compound	symmetry	method	result
Li2Ho3	#127	ML-r²SCAN	unscreened plasma frequency 2.35 eV
BiY4SeS2	#18	ML-r²SCAN	unscreened plasma frequency 2.62 eV
NiCo3Si10	#15	ML-r²SCAN, from the Fermi surface	mean plasma frequency 3.96 eV
Ni4InSn3	Pmmn	ML-r²SCAN	unscreened plasma frequency 5.20 eV
Cr6CoNb	#123	ML-r²SCAN	unscreened plasma frequency 2.63 eV
Ga6ZnAlCa6Ge4	#156	ML-r²SCAN	unscreened plasma frequency 2.82 eV
Ga4Ru	#229	ML-r²SCAN	unscreened plasma frequency 4.38 eV
Os3Ta4	#139	ML-r²SCAN, from the Fermi surface	mean plasma frequency 4.77 eV